Output of a DFT surrogate for real and hypothetical materials (not calculations):

formula, space group, case, theory, result
hexagonal Mn14SnV, "P6/mmm, No. 191", (11-20) slab, ML-RPBE, adsorption energy of O by RPBE -1.52 eV
tetragonal S8Sc3Y4, "I4/mmm, No. 139", (001) slab, ML-RPBE, adsorption energy of H by RPBE 0.43 eV
orthorhombic Ni2Pd5Se4, "P2_12_12, No. 18", (010) slab, ML-RPBE, adsorption energy of C by RPBE 3.22 eV
cubic Ga3La12N4, "Im-3m, No. 229", (110) slab, an ML model of the study of adsorption in HSE06 (starting from r2SCAN's structures), adsorption energy of N by HSE06 -2.14 eV